Values estimated by a neural network for known or invented materials (not first-principles results).

With ML-r2SCAN, we obtain for a neutral tantalum monovacancy (V_Ta) in cubic Ta₄C₃As (space group Pm-3m) (Ta-rich) an energy of formation of 0.93 eV.
With ML-r2SCAN+rVV10, we obtain for a neutral scandium monovacancy (V_Sc) in rhombohedral CoSc₇Br₁₂ (space group R-3) (Sc-rich) an energy of formation of 1.53 eV.
Calculations on a neutral sulfur monovacancy (V_S) in orthorhombic PdAuAsS₂ (space group Cmc2₁) (S-rich) with ML-r2SCAN yield an energy of formation of 1.15 eV.
With ML-r2SCAN, we obtain for a neutral zinc monovacancy (V_Zn) in cubic MgAuZn₂ (space group F-43m) (Zn-rich) an energy of formation of -0.21 eV.
With ML-r2SCAN, we obtain for a neutral In vacancy in BaLaIn (space group P4/nmm) (In-rich) an energy of formation of 1.89 eV.
Calculations on a neutral gold monovacancy (V_Au) in cubic AuRu₃ (space group Pm-3m) (Au-rich) with ML-r2SCAN yield an energy of formation of 1.30 eV.
With ML-r2SCAN+rVV10, we obtain for a neutral palladium monovacancy (V_Pd) in rhombohedral PdGeTe (space group R-3m) (Pd-rich) an energy of formation of 2.02 eV.
Calculations on a neutral oxygen monovacancy (v_O) in tetragonal La₂VAgAs₂O₂ (space group P-4m2) (O-rich) with ML-r2SCAN yield an energy of formation of 6.02 eV.